Learned estimates of DFT results (not calculations).

ML-r²SCAN predicts that the (20-3) surface of CsYGeS4 (P21) (from the bulk band edges) has a VBM depth below vacuum of 5.5 eV.
ML-r2SCAN+U predicts that a Li4ON2(1 1 0) slab (No. 44) (from the bulk band edges) has a VBM depth below vacuum of 2.9 eV.
ML-HSE06 gives a Sr4Sb2O(0 0 1) slab (No. 139) (from the bulk band edges) a VBM depth below vacuum of 3.9 eV.
ML-r²SCAN predicts that a Ba2Ca4La3In2GaS15(1 1 0) slab (No. 15) (from the bulk band edges) has a VBM depth below vacuum of 5.8 eV.
ML-r²SCAN gives the (11-20) surface of LiTlCd2FeS4 (P3m1) (from the bulk band edges) a VBM depth below vacuum of 4.9 eV.
ML-r²SCAN gives an IrSbP(0 1 0) slab (No. 61) (from the bulk band edges) a VBM depth below vacuum of 5.5 eV.
ML-r²SCAN predicts that the (110) surface of B2WO6 (P42/mnm) (from the bulk band edges) has a VBM depth below vacuum of 8.1 eV.
ML-r²SCAN predicts that a SrAsO3F(1 0 0) slab (No. 14) (from the bulk band edges) has a VBM depth below vacuum of 7.1 eV.
ML-r²SCAN gives the (001) surface of RbPoO2(OH) (P-1) (from the bulk band edges) a VBM depth below vacuum of 5.1 eV.
ML-r²SCAN predicts that the (0001) surface of SrMg2FeH8 (P-3m1) (from the bulk band edges) has a VBM depth below vacuum of 3.6 eV.
ML-r²SCAN gives a La2MgPtSe6(0 0 1) slab (No. 14) (from the bulk band edges) a VBM depth below vacuum of 4.9 eV.
ML-r²SCAN predicts that a RbBiO2(1 1 -1) slab (No. 15) (from the bulk band edges) has a VBM depth below vacuum of 4.0 eV.